Calculated results with some random noise added

At the approximate HSE06 level, the nearest-neighbour configuration of Ti at a site normally held by Si and the P_Si substitutional defect in 4H-SiC shows a binding energy at E_F = the valence band's top of 0.32 eV. At the approximate HSE06 level, Hf on Si's site next to interstitial O in β-Si3N4 shows a reaction energy gain for Hf_Si(0) + O_i(0) → Hf_Si–O_i(0) of 0.85 eV. At the approximate HSE06 level, F on O's site next to Si on Hf's site in Hf0.5Zr0.5O2 in hafnia's polar orthorhombic form, with Hf and Zr in alternate (001) planes shows a binding energy in the neutral charge state of 0.58 eV.